Estimates, from a fitted model

For each compound: ML-estimated lattice constant a [ångströms]; ML-estimated bulk modulus B [GPa]; ML-estimated melting point [kelvin]; ML-estimated Debye temperature [kelvin]; ML-estimated volume per atom [Å³]
F3FeH12O6 (R-3c): 9.4 26 430 390 8.63
Nb3Au0.1Pt0.9 (Pm-3n): 5.31 230 2100 310 17.18
Eu3In15Ni2 (P4/mbm): 6.6 56 1000 190 23.9
Ce2Ga3Pt (P6/mmm): 6.4 80 1500 230 21.6
CeCu2Ga0.68Ge1.32 (I4/mmm): 4.23 100 1400 310 17.64
Bi2TaTi4 (I4/mcm): 9.6 100 1600 230 19.79
Ce4CuPt (F-43m): 10.7 43 1000 160 27.4
Br2Ca2O3Si (I4/m): 8.3 47 1400 310 18.67